Estimates from a network trained on simulations for materials that may not exist (not first-principles results)

an ML model of the study of adsorption in HSE06 (starting from r2SCAN's structures) run on Ta4CrC4 [I4/m], (001) surface finished: energy of hydrogen adsorption with the Heyd–Scuseria–Ernzerhof (HSE06) functional = -0.5 eV